Neural-network predictions (not simulated directly):

1. amorphous Ga0.1As0.51S0.39: an ML model of a learned potential mass per unit volume 3.71 g cm⁻³
2. monolayer WSSe (Se side down) on a Ru(10-10) electrode: ML-r2SCAN+rVV10 with HSE06 band edges (remark: this method failed a lab check) n-type Schottky barrier height 1.00 eV
3. BaPd2Bi2 (P4/mmm): ML-r²SCAN electrical resistivity at 300 K 36.8 μΩ-cm
4. CrMn2C (P21/m): ML-PBEsol B0 293 GPa
5. SrIn2P2(10-10)/ZnSnP2(110) heterointerface: ML-r2SCAN+rVV10 with HSE06 band edges valence band offset of the film with respect to the substrate 1.12 eV
6. Al0.625Ga0.375As0.5Sb0.5/In0.4375Al0.4375Ga0.125As0.8125Sb0.1875 heterojunction on AlAs0.375Sb0.625(001): ML-HSE06 + SOC (remark: this method failed a lab check) conduction band offset of the second layer with respect to the first layer -0.56 eV
7. Ba3HfF10 (Cmcm), Gd at the Ba position (Gd_Ba), in the growth that favours it most: ML-r2SCAN with HSE06 band edges (remark: further charges may be stable) midgap formation energy -2.16 eV
8. PtSn4/GaN(000-1) contact: ML-r2SCAN with HSE06 band edges (remark: this method failed a lab check) n-type Schottky barrier height 1.28 eV